Rough figures, taken from calculations and perturbed at random

lanthanum oxide [P-3m1, No. 164], C_i diffusion, hexagonal, charge state +4 by approximate r2SCAN meta-GGA (remark: The lowest form's or the saddle's largest moves, in the smaller cell and then in HSE06, add up to over 0.8 Å, so HSE06's value is less sure) -> migration barrier (within the (0 0 1) plane) 1.3 eV
zinc sulfide [F-43m, No. 216], Sb_i diffusion, zinc-blende, charge state +1 by approximate HSE06 hybrid DFT -> migration barrier (in all three dimensions) 0.41 eV
hafnium oxide [P2_1/c, No. 14], Cu_i diffusion, monoclinic, charge state +1 by approximate HSE06 hybrid DFT -> migration barrier (within the (1 0 0) plane) 1.86 eV
BAs [F-43m], Sb migration by the interstitial mechanism, zinc-blende, charge +1 by approximate r2SCAN meta-GGA -> migration barrier (in all three dimensions) 3.43 eV
SiO2 [P3221], He migration by the interstitial mechanism, α-quartz, charge 0 by approximate r2SCAN meta-GGA -> migration barrier (along [0 0 1]) 0.41 eV
tungsten diselenide [P6_3/mmc, No. 194], As_i diffusion, bulk 2H, charge state +1, unpaired electrons: 2 by approximate HSE06 hybrid DFT (remark: r2SCAN's barrier changed by -0.17 eV from the smaller supercell to the larger, so it may not be converged in the cell's size) -> migration barrier (within the (0 0 1) plane) 0.38 eV
aluminum nitride, migration of the Ga_Al–V_Al pair, charge state -3 by approximate r2SCAN meta-GGA -> migration barrier (within the (0 0 1) plane) 1.76 eV
ordered In0.5Ga0.5As [P-4m2, No. 115], Ca_i diffusion, ordered zinc-blende, charge state +2 by approximate HSE06 hybrid DFT -> migration barrier (within the (0 0 1) plane) 1.51 eV
Ga2O3 [C2/m], Ta migration by the interstitial mechanism, β-phase, charge +3 by approximate HSE06 hybrid DFT (remark: In r2SCAN a form with the displaced host atom further from the guest, or the host further rearranged, lies up to 0.5 eV below the lowest compact form) -> migration barrier (along [0 0 1]) 1.55 eV
gallium arsenide, interstitial vanadium diffusion, charge state +2, unpaired electrons: 3 by approximate r2SCAN meta-GGA -> migration barrier (in all three dimensions) 1.26 eV
iridium, N_i diffusion by approximate r2SCAN meta-GGA -> migration barrier (in all three dimensions) 1.72 eV
Sc2O3 [Ia-3], Zn migration by the vacancy mechanism, bixbyite, on Sc's site, paired with a vacancy of Sc, charge -4 by approximate r2SCAN meta-GGA (remark: The guest and the vacancy have formal charges of one sign, so they may repel, and be kept together only by the definition) -> migration barrier (in all three dimensions) 2.3 eV
strontium titanate [I4/mcm, No. 140], Ni_i diffusion, tetragonal, charge state +2 by approximate HSE06 hybrid DFT (remark: At the highest saddle the closed shell isn't the lowest electronic state; If the spin changes on the way, to 2 unpaired electrons, the barrier in r2SCAN could be as low as 1.77 eV; If the spin changes on the way, to 2 unpaired electrons, the barrier in HSE06 could be as low as 1.78 eV) -> migration barrier (in all three dimensions) 2.52 eV
disilicon dinitride oxide [Cmc2_1, No. 36], Li_i diffusion, orthorhombic, charge state +1 by approximate r2SCAN meta-GGA -> migration barrier (along [0 0 1]) 0.36 eV
magnesium oxide, Pt_i diffusion, charge state +2 by approximate HSE06 hybrid DFT -> migration barrier (in all three dimensions) 0.81 eV
Ge [Fd-3m], In migration by the interstitial mechanism, diamond-cubic, charge +1 by approximate r2SCAN meta-GGA -> migration barrier (in all three dimensions) 0.94 eV
cadmium telluride, Co_i diffusion, charge state +1, unpaired electrons: 2 by approximate r2SCAN meta-GGA (remark: The search reached its limit of time before it had tried every likely hop, so a lower path is likelier than usual) -> migration barrier (in all three dimensions) 0.14 eV
yttrium oxide [Ia-3, No. 206], Ga_i diffusion, bixbyite, charge state +1 by approximate HSE06 hybrid DFT -> migration barrier (in all three dimensions) 0.74 eV
gallium phosphide, Mn_i diffusion, charge state 0, unpaired electrons: 3 by approximate r2SCAN meta-GGA -> migration barrier (in all three dimensions) 0.12 eV
Si [Fd-3m], He migration by the interstitial mechanism, diamond-cubic, charge 0 by approximate r2SCAN meta-GGA -> migration barrier (in all three dimensions) 0.74 eV
titanium dioxide [I4_1/amd, No. 141], W_i diffusion, anatase, charge state +4 by approximate r2SCAN meta-GGA -> migration barrier (in all three dimensions) 2.52 eV
LiTaO3 [R3c], Ga migration by the interstitial mechanism, rhombohedral, charge +3 by approximate HSE06 hybrid DFT -> migration barrier (within the (0 0 1) plane) 2.1 eV
IGZO [P2/m, No. 10], N_i diffusion, ordered crystalline, charge state +3 by approximate HSE06 hybrid DFT -> migration barrier (along [0 1 0]) 1.16 eV
zirconia [P2_1/c, No. 14], interstitial vanadium diffusion, monoclinic, charge state +5 by approximate r2SCAN meta-GGA -> migration barrier (along [1 0 1]) 2.65 eV
HfSiO4 [I41/amd], F migration by the vacancy mechanism, zircon-type, on O's site, paired with a vacancy of O, charge +3 by approximate r2SCAN meta-GGA (remark: The guest and the vacancy have formal charges of one sign, so they may repel, and be kept together only by the definition; The r2SCAN search in 324 sites also met a path whose top is at only about 1.7 eV) -> migration barrier (in all three dimensions) 2.67 eV
BN [F-43m], Mn migration by the interstitial mechanism, zinc-blende, charge +2, unpaired electrons: 1 by approximate HSE06 hybrid DFT (remark: If the spin changes on the way, to 3 unpaired electrons, the barrier in r2SCAN could be as low as 2.72 eV; If the spin changes on the way, to 3 unpaired electrons, the barrier in HSE06 could be as low as 2.59 eV) -> migration barrier (in all three dimensions) 3.41 eV
zirconium silicate [I4_1/amd, No. 141], migration of the S_O–V_O pair, zircon-type, charge state 0 by approximate r2SCAN meta-GGA (remark: At the highest saddle the closed shell isn't the lowest electronic state) -> migration barrier (in all three dimensions) 4 eV
calcium fluoride [Fm-3m, No. 225], migration of the Al_Ca–V_Ca pair, fluorite-type, charge state -1 by approximate HSE06 hybrid DFT -> migration barrier (in all three dimensions) 1.42 eV
beryllium oxide [P6_3mc, No. 186], N_i diffusion, wurtzite, charge state -1 by approximate r2SCAN meta-GGA -> migration barrier (in all three dimensions) 2.18 eV
SiC [P63mc], Bi migration by the vacancy mechanism, 4H, on Si's site, paired with a vacancy of Si, charge -2, unpaired electrons: 1 by approximate r2SCAN meta-GGA -> migration barrier (within the (0 0 1) plane) 3.04 eV
AlAs [F-43m], Si migration by the interstitial mechanism, zinc-blende, charge 0 by approximate r2SCAN meta-GGA (remark: At the highest saddle the closed shell isn't the lowest electronic state; If the spin changes on the way, to 2 unpaired electrons, the barrier in r2SCAN could be as low as 0.52 eV) -> migration barrier (in all three dimensions) 0.98 eV
alumina [C2/m, No. 12], Zr_i diffusion, θ-phase, charge state +2 by approximate r2SCAN meta-GGA -> migration barrier (along [0 0 1]) 1.56 eV